Estimates, from a fitted model

Table. ML-estimated band-gap energy [electronvolts].
CuAl0.15Ga0.85Te2 (I-42d) = 1.38
Cs2Cu0.03Ag0.97SbCl6 = 2.64
Mg1.07Ga1.84In0.1O4 = 5.09
Cu0.5GePb1.75Se0.8S3.2 = 1.36
Cu3FeO4 = 1.51
GdMgPO = 2.27
CaSnCF = 1.57
cubic Rb3(SeO4)F (P-43m, cubic) = 5.28
Tl2S0.4Se0.6I6 = 1.65
Sc2Tl2ZnS5 = 1.78
Sc4S12Ag2Ga2Ge = 2.08
Li2Co0.94Sn3In0.06S8 = 1.34
Al0.9In0.1N = 4.96
tetragonal PbZr0.8Ti0.2O3 (P4mm, tetragonal) = 3.70
Rb5EuVS4Cl5 = 1.92
Hf2H2CrO6 (C2/c) = 2.94